# Approximate values from a learned model for real and hypothetical materials (not simulated directly)

Na2Zr9N12 (C2/m)
functional: ML-r2SCAN meta-GGA
estimated band gap Eg: 0.0 eV

Ca9In16GeSeO34 (R3m)
functional: ML-r2SCANh
ΔEf: -2.2 eV atom⁻¹

Y4N2Te3 (Pnma), at a temperature of 300 K
functional: ML-r2SCAN meta-GGA
isotopically pure κph: 1.8 W/m·K

amorphous Zr0.6Nb0.4O2.2 on InP
functional: ML-r2SCAN with hybrid band edges
remark: a learned potential made the glass; this method failed a lab check
conduction-edge offset (insulator minus the semiconductor): 1.6 eV

Al5As3Te3 (110) surface (Pmc21)
functional: ML-r2SCAN+rVV10
surface energy: 0.7 J m-2

KTa0.75Nb0.25O3/CaZrO3 on K0.5Ag0.5Ta0.75Sb0.25O3(001)
functional: an ML model of a dielectric-dependent hybrid + SOC
remark: this method failed a lab check
Ec(second layer) - Ec(first layer): 2.4 eV

InB2Sb3 (Cc)
functional: ML-r2SCAN meta-GGA
rigidity modulus: 50 GPa

melt-quenched amorphous Al0.7La0.15Si0.15Ox
functional: ML-r2SCAN with HSE06's shift
remark: a learned potential made the glass; this method failed a lab check
estimated Tauc band gap: 6.4 eV

CuPd(110) on KCl(001) (rock salt structure)
functional: ML-r2SCAN+rVV10 with HSE06 band edges
electron barrier height: 2.9 eV

CdTe/Zn0.3125Mg0.6875Te on GaSb(110)
functional: ML-HSE06 + SOC
remark: this method failed a lab check
Ec(second layer) - Ec(first layer): 0.8 eV

Ti5NbFe6 (Immm), neutral iron vacancy defect, in the iron-rich limit
functional: ML-r2SCAN meta-GGA
formation energy: 1.5 eV

SeC (P-62m)
functional: ML-HSE06 hybrid DFT
electronic dielectric constant: 4.7

melt-quenched amorphous Ti0.45Zn0.36Ta0.19Ox
functional: ML-r2SCAN+rVV10
remark: a learned potential made the glass
energy of formation from the elements: -2.8 eV atom⁻¹

ZnGeO3 (R3c), aluminum at the germanium position
functional: ML-r2SCAN with HSE06 band edges
remark: further charges may be stable
acceptor ionization energy (0/-1): 0.8 eV

CoAs3 (Im-3), Ge on As's site
functional: ML-r2SCAN with HSE06 band edges
remark: further charges may be stable
acceptor ionization energy (0/-1): 0.0 eV

TiCo6Zn5 (001) surface (P2/m)
functional: ML-r2SCAN meta-GGA
surface energy: 1.7 J m-2

ZnGeAs2 (I-42d), Ge on Zn's site
functional: ML-HSE06 hybrid DFT
remark: further charges may be stable
(+1/0) thermodynamic transition level above the valence band edge: 1.0 eV

Zr6N2O (10-10) surface (P-3m1)
functional: ML-r2SCAN meta-GGA
electron work function: 3.3 eV

melt-quenched amorphous La0.49Pb0.44Hf0.07Ox
functional: ML-r2SCAN with HSE06's shift
remark: a learned potential made the glass; this method failed a lab check
estimated Tauc band gap: 2.8 eV

amorphous Zr69H7O18N6 at 2.371 g/cm³
functional: ML-r2SCAN+rVV10
remark: a learned potential made the glass
energy of formation from the elements: -1.2 eV atom⁻¹

Sr3Fe2O6 (I4/mmm), strontium vacancy defect, under the most favorable growth conditions for the defect
functional: ML-r2SCAN with HSE06 band edges
remark: further charges may be stable
energy of defect formation with the Fermi level at the gap centre: 1.5 eV

CuSnTe3 (C2/m)
functional: ML-PBEsol + SOC
intrinsic resistivity at 300 K: 81 micro-ohm cm

KZr6Te2 (I4/mmm)
functional: ML-r2SCAN+rVV10
incompressibility: 62 GPa

interface between Ti2AlC and AlSb(001)
functional: ML-r2SCAN meta-GGA
interfacial energy σ: 0.8 J m-2

melt-quenched amorphous Mg0.53Zr0.47Ox
functional: ML-r2SCAN+rVV10
remark: a learned potential made the glass
elastic modulus: 134 GPa

Ge0.65625Si0.34375/Hg0.3125Zn0.6875S0.0625Se0.9375 interface, (001) orientation, at the in-plane lattice constant of Si0.375Ge0.625
functional: ML-HSE06 + SOC
remark: this method failed a lab check
Ec(second layer) - Ec(first layer): -0.5 eV

Li2FeSb2C4N9 (010) surface (Pbcn)
functional: ML-r2SCAN meta-GGA
VBM depth below vacuum: 5.4 eV

Zr2Bi2AsS (Pm-3n)
functional: ML-r2SCAN+rVV10
ΔEf: -0.7 eV atom⁻¹

Au(110)/1L BiOBr contact
functional: ML-r2SCAN+rVV10 with HSE06 band edges
remark: this method failed a lab check
electron barrier height: -0.3 eV

melt-quenched amorphous B0.57K0.18Si0.16Al0.09Ox
functional: ML-r2SCAN+rVV10
remark: a learned potential made the glass
density (d): 2.1 g cm⁻³

melt-quenched amorphous Ge–Te–Se (48 at.% Ge, 26 at.% Te and 26 at.% Se)
functional: ML-r2SCAN with HSE06's shift
remark: a learned potential made the glass; this method failed a lab check
estimated Tauc band gap: 0.6 eV

KLaP2Se5S2 (C2)
functional: ML-r2SCAN+rVV10
effective mass of a hole (m*h): 1.1 m₀